Surrogate-model predictions

Within estimated r2SCAN+rVV10, a hexagonal La (0001)/TlBiTe2 (0001) stack (remark: this method failed a lab check: work of separation) is found to have a work of interfacial separation of 1.47 J/m^2.

a LuNiSb (110)/NaI (100) stack was studied in estimated r2SCAN+rVV10, where its work of interfacial separation equals 0.5 J/m^2.